At the ML-r2SCAN meta-GGA level, the (3 1 0) monoclinic K₄Tl₃MnO₈ surface [No. 12] shows an ionization energy of 3.65 eV.

According to ML-r2SCAN meta-GGA, a Zr₃La gate on a-HfO₂ (remark: a learned potential made the glass) has a unrelaxed work of separation of 3.07 J/m².

According to ML-r2SCAN+U+rVV10, trigonal Mn₉Zn₂Cr₁₂Fe₉O₄₄ [No. 156] has a shear modulus of 69 GPa.

According to ML-r2SCAN meta-GGA, tetragonal Zn₃In [No. 127] has a plasma frequency of 9.19 eV.

At the ML-r2SCAN meta-GGA level, orthorhombic CaYAlO₄ [No. 63] shows an electronic permittivity by r2SCAN of 3.67.

According to ML-r2SCAN+rVV10, monoclinic C₉H₉Sr₅O₃ [No. 9] has a hole mass of 7.3 m_e.

At the ML-PBEsol + spin-orbit coupling level, tetragonal AlAu₄ [No. 87] shows a phonon-limited resistivity at 300 K of 8.4 μΩ cm.

According to ML-r2SCAN meta-GGA, MnZn on amorphous Al2O3 (remark: a learned potential made the glass; this method failed a lab check) has an effective work function of 3.87 eV.